{"formula": "amorphous Al51Ni40B9 oxynitride with 13% N", "xc": "ML-r²SCAN", "remark": "a learned potential made the glass", "static relative permittivity εr": 9.6}
{"formula": "glassy Zn₂₅Zr₁₆.₇O₅₈.₃", "xc": "ML-r²SCAN", "remark": "a learned potential made the glass", "static relative permittivity εr": 18.5}
{"formula": "La2Zn7Sn", "sg": "P-4m2", "case": "(114) surface", "xc": "ML-r²SCAN", "work function φ [eV]": 3.79}
{"formula": "cubic SrZrO₃(100) with a 2H delafossite AgAlO₂(10-10) overlayer", "xc": "ML-r2SCAN+rVV10 with HSE06 band edges", "valence band offset of the film with respect to the substrate [eV]": -0.31}
{"formula": "trigonal Mn1 S6 Si2 Sr1", "sg": "P-31c, no. 163", "xc": "ML-r2SCAN+U", "shear modulus G [GPa]": 22.6}
{"formula": "rhombohedral Ba2 Sb1 Sr1", "sg": "R3m, no. 160", "xc": "ML-r2SCAN+rVV10", "shear modulus G [GPa]": 6.5}
{"formula": "hexagonal Fe5 Si1(10-10)", "sg": "P6₃/mmc, no. 194", "xc": "ML-r²SCAN", "ΔE_H₂O* (r2SCAN) [eV]": -0.60}
{"formula": "crystalline Bi₃RuN₄ in contact with a-ZrO₂, interfacial oxygen 4.5 nm⁻²", "xc": "ML-r²SCAN", "remark": "a learned potential made the glass", "unrelaxed work of adhesion [J/m^2]": 2.72}
{"formula": "hexagonal As3 Sc1 Zn3", "sg": "P6₃mc, no. 186", "case": "Se on the As site (SeAs)", "xc": "ML-r2SCAN with HSE06 band edges", "remark": "further charges may be stable", "charge-state transition level (0/-) referenced to the VBM [eV]": 0.82}
{"formula": "Pt7Al", "sg": "P-6m2", "xc": "ML-r²SCAN", "ΔHf [eV atom⁻¹]": -0.31}
{"formula": "Pbcn W2C(111) on R-3m KPrO2(10-14)", "xc": "ML-r2SCAN+rVV10", "remark": "this method failed a lab check", "W_sep [J/m^2]": 1.90}
{"formula": "Sc4FeGe", "sg": "R3m", "xc": "ML-GGA-PBEsol", "bulk elastic modulus [GPa]": 80}
{"formula": "monoclinic C₄H₂Br₂N₄O₂", "sg": "C2/c, no. 15", "xc": "ML-r2SCAN+rVV10", "effective mass of electrons [m_0]": 5.2}
{"formula": "triclinic Hg1 In15 O24(10-1)", "sg": "P1, no. 1", "xc": "ML-r²SCAN", "surface energy σ [J/m^2]": 1.12}
{"formula": "P4/mmm Sr2Nb5O9(001) on P21/m V2O5(001)", "xc": "ML-r2SCAN+rVV10 with HSE06 band edges", "remark": "this method failed a lab check", "n-type SBH [eV]": 0.34}
{"formula": "a-Al₀.₇Si₀.₃N₁.₁/GaN gate stack", "xc": "ML-r2SCAN with hybrid band edges", "remark": "a learned potential made the glass; this method failed a lab check", "electron barrier height [eV]": 1.40}
{"formula": "hexagonal Ag2 La1 Mg1", "sg": "P6₃/mmc, no. 194", "case": "La–Mg antisite pair, charge: 0", "xc": "ML-r²SCAN", "defect formation energy E_form of a closely spaced antisite pair [eV]": 1.05}
{"formula": "NbNi₃/Ge(110) contact", "xc": "ML-r2SCAN with HSE06 band edges", "remark": "this method failed a lab check", "n-type SBH [eV]": 0.51}
{"formula": "Cd2TeSe", "sg": "P-4m2", "case": "interstitial Te, in the growth that favours it most", "xc": "ML-r2SCAN+rVV10 with HSE06 band edges", "remark": "further charges may be stable", "formation energy with the Fermi level at midgap [eV]": 1.66}
{"formula": "monoclinic Ba24 Cr7 O48 W1", "sg": "Cm, no. 8", "xc": "ML-r²SCAN", "effective hole mass [m_0]": 10.3}
{"formula": "tetragonal Am4 La1 N5", "sg": "I4/m, no. 87", "xc": "ML-r2SCAN, quasi-harmonic to first order", "mean linear thermal expansion coefficient at 300 K from r2SCAN [10⁻⁶/K]": 10.9}
{"formula": "monoclinic Ag2 Se3 Te1 Tl1 Y1(110)", "sg": "Cm, no. 8", "xc": "ML-r2SCAN+rVV10", "surface energy σ [J/m^2]": 0.44}
{"formula": "monoclinic ordered FrCs₃.₅Li₀.₅Sb₄Br₂₄", "sg": "C2/m, no. 12", "xc": "ML-r2SCAN+rVV10", "estimated band gap [eV]": 0.85}
{"formula": "monoclinic F4 Ga1 H1", "sg": "C2/c, no. 15", "xc": "ML-r2SCAN, quasi-harmonic to first order", "mean linear thermal expansion coefficient at 300 K from r2SCAN [10⁻⁶/K]": 22.8}
{"formula": "hexagonal Ir3 La1(20-23)", "sg": "P6₃/mmc, no. 194", "xc": "ML-r²SCAN", "S adsorption energy (r2SCAN) [eV]": -2.99}
{"formula": "triclinic F2 Fe2 O8 Se2 Ti1", "sg": "P-1, no. 2", "xc": "ML-r2SCAN+U", "remark": "without LO-TO splitting", "maximum zone-center phonon frequency (no LO-TO splitting) [cm-1]": 888}
{"formula": "In₀.₆₈₇₅Al₀.₃₁₂₅As/GaSb interface (substrate: In₀.₃₇₅Al₀.₆₂₅As(001))", "xc": "ML-HSE06 with spin–orbit coupling", "remark": "this method failed a lab check", "conduction band offset of the second layer with respect to the first layer [eV]": 0.58}
{"formula": "(Ga,Mo)Ox-inserted amorphous SiO₂/HfO₂ (inserted cations: 50% Ga, 50% Mo)", "xc": "ML-r²SCAN", "remark": "a learned potential made the glass; this method failed a lab check; the HfO2 is largely crystalline", "Vth change [V]": -0.018}
{"formula": "monoclinic Ag1 O12 P3 Zr2", "sg": "Cc, no. 9", "xc": "ML-r²SCAN", "effective hole mass [m_0]": 13.9}
{"formula": "tetragonal ordered AlAs₀.₅P₀.₅(110)", "sg": "I-42d, no. 122", "xc": "ML-r2SCAN+rVV10", "E_vac − E_VBM [eV]": 5.83}
{"formula": "tetragonal I1 S1 Y1", "sg": "P4/nmm, no. 129", "xc": "ML-r²SCAN", "ΔHf [eV atom⁻¹]": -2.09}
{"formula": "orthorhombic Ba3 Gd6 O17 Pd3", "sg": "Ima2, no. 46", "xc": "ML-r²SCAN", "ΔHf [eV atom⁻¹]": -2.74}